Estimated by a model fitted to DFT

When Be on Si's site next to Na on Si's site in alpha-quartz SiO2 (P3221) is calculated with estimated HSE06 (remark: shallow levels aren't counted), the (−/2−) CTL above the VBM is 3.62 eV.
When the Zr_Hf-B_Hf complex in polar orthorhombic hafnia (Pca21, #29) is calculated with surrogate HSE06 (remark: shallow levels aren't counted), the (−/2−) CTL above the VBM is 5.3 eV.
We ran estimated HSE06 on B on Si's site next to I on N's site in β-Si3N4 (P63/m) (remark: shallow levels aren't counted) and found that its (+/−) CTL above the VBM is 4.2 eV.
We ran estimated HSE06 on a vanadium substitutional on Si next to a Ge substitutional on C in 4H-silicon carbide (P63mc, #186) (remark: shallow levels aren't counted) and found that its (0/−) CTL above the VBM is 2.18 eV.
When F on O's site next to O on Al's site in alpha-Al2O3 (R-3c) is calculated with estimated HSE06 (remark: shallow levels aren't counted), the (4+/3+) CTL above the VBM is 0.12 eV.
When vanadium (V, which isn't a vacancy) on Ge's site next to interstitial F in zinc-blende SiGe (F-43m) (an ordered alloy) is calculated with estimated HSE06 (remark: shallow levels aren't counted), the (0/2−) CTL above the VBM is 0.93 eV.
When Hf on Mo's site next to Se on S's site in 2H-MoS2 (P63/mmc) is calculated with surrogate HSE06 (remark: shallow levels aren't counted), the (0/−) CTL above the VBM is 0.19 eV.
When the O_i-S_C complex in C (carbon) (Fd-3m, #227) is calculated with ML-predicted HSE06 (remark: shallow levels aren't counted), the (0/−) CTL above the VBM is 4.59 eV.
We ran estimated HSE06 on interstitial Mn next to interstitial vanadium (V, which isn't a vacancy) in β-Ga2O3 (C2/m) (remark: shallow levels aren't counted) and found that its (3+/2+) CTL above the VBM is 2.51 eV.
We ran ML-estimated HSE06 on Ag on Ce's site next to W on Ce's site in ceria (CeO2) (Fm-3m) (remark: shallow levels aren't counted) and found that its (2−/3−) CTL above the VBM is 3.44 eV.
When the Ti_Mg-Ti_Mg complex in MgO (magnesium oxide) is calculated with estimated HSE06 (remark: shallow levels aren't counted), the (+/0) CTL above the VBM is 5.03 eV.
When the S_As-La_B complex in zinc-blende boron arsenide is calculated with surrogate HSE06 (remark: shallow levels aren't counted), the (+/−) CTL above the VBM is 1.64 eV.
When the Si_i-Co_i complex in Si (silicon) is calculated with surrogate HSE06 (remark: shallow levels aren't counted), the (0/−) CTL above the VBM is 0.95 eV.
We ran ML-predicted HSE06 on the Nb_Zn-I_Se complex in ZnSe (zinc selenide) (remark: shallow levels aren't counted) and found that its (2+/+) CTL above the VBM is 1.4 eV.
When the V_N-Ta_B complex in c-boron nitride is calculated with surrogate HSE06 (remark: shallow levels aren't counted), the (+/0) CTL above the VBM is 3.22 eV.
We ran ML-HSE06 on the F_i-C_W complex in 2H-tungsten diselenide (remark: shallow levels aren't counted) and found that its (−/2−) CTL above the VBM is 1.13 eV.
We ran ML-predicted HSE06 on the Cl_i-B_Sr complex in tetragonal STO (I4/mcm, #140) (remark: shallow levels aren't counted) and found that its (0/−) CTL above the VBM is 3.27 eV.
When the C_i-Cu_Ga complex in GaAs (gallium arsenide) is calculated with ML-HSE06 (remark: shallow levels aren't counted), the (−/2−) CTL above the VBM is 0.96 eV.
When the Ti_W-Sn_W complex in 2H-tungsten disulfide (P63/mmc, #194) is calculated with ML-predicted HSE06 (remark: shallow levels aren't counted), the (0/−) CTL above the VBM is 0.1 eV.
When the O_P-Hf_Ga complex in GaP (gallium phosphide) is calculated with ML-predicted HSE06 (remark: shallow levels aren't counted), the (2+/0) CTL above the VBM is 0.8 eV.
When the Mo_Zr-La_Zr complex in monoclinic zirconium dioxide is calculated with ML-estimated HSE06 (remark: shallow levels aren't counted), the (−/2−) CTL above the VBM is 4.67 eV.
When the V_Zn-Si_Ga complex in InGaZnO4 (IGZO) (P2/m, #10) (chemically ordered alloy) is calculated with ML-HSE06 (remark: shallow levels aren't counted), the (2+/−) CTL above the VBM is 0.89 eV.
We ran ML-HSE06 on the H_i-Cr_i complex in ordered Hf0.5Zr0.5O2 (Pc, #7) (chemically ordered alloy) (remark: shallow levels aren't counted) and found that its (4+/3+) CTL above the VBM is 1.92 eV.
We ran ML-predicted HSE06 on the Sn_i-As_O complex in rutile tin dioxide (remark: shallow levels aren't counted) and found that its (3+/+) CTL above the VBM is 2.29 eV.
When the V_In-Fe_In complex in c-indium(III) oxide is calculated with ML-predicted HSE06 (remark: shallow levels aren't counted), the (2+/+) CTL above the VBM is 0.47 eV.
We ran ML-predicted HSE06 on the N_i-Li_i complex in AlN (aluminum nitride) (remark: shallow levels aren't counted) and found that its (+/0) CTL above the VBM is 1.88 eV.
When the Mn_i-Sn_Zn complex in ZnO (zinc oxide) is calculated with estimated HSE06 (remark: shallow levels aren't counted), the (3+/2+) CTL above the VBM is 1.03 eV.
We ran ML-HSE06 on the Zr_Al-Zr_Al complex in AlAs (aluminum arsenide) (remark: shallow levels aren't counted) and found that its (2+/+) CTL above the VBM is 1.31 eV.
We ran ML-predicted HSE06 on the Sn_Cd-In_Cd complex in CdTe (cadmium telluride) (remark: shallow levels aren't counted) and found that its (3+/+) CTL above the VBM is 0.62 eV.
When the Mn_Hf-Ga_Si complex in zircon-type hafnium silicate is calculated with ML-estimated HSE06 (remark: shallow levels aren't counted), the (2+/+) CTL above the VBM is 0.23 eV.
We ran ML-predicted HSE06 on the K_i-Ge_Sc complex in cubic scandia (Ia-3, #206) (remark: shallow levels aren't counted) and found that its (2+/0) CTL above the VBM is 3.71 eV.
When the V_Al-Cd_Al complex in rhombohedral LAO is calculated with surrogate HSE06 (remark: shallow levels aren't counted), the (2−/4−) CTL above the VBM is 1.33 eV.